Formula & Symmetry & Method & Interband ε2 (1.5 eV) \\
\hline
Ba₁₃EuLa₃Mn₁₀O₄₀ & I4mm, tetragonal & ML-r2SCAN+U & 0.90 \\
Al₄Ni₅Se & P4/mmm, tetragonal & ML-r²SCAN & 11.6 \\
Co₄In₁₀MgSc₃Zr₄ & R3, rhombohedral & ML-r²SCAN & 29.3 \\
Al₁₆Ga₃Nb₃Ru₂Yb & P4mm, tetragonal & ML-r²SCAN & 25.6 \\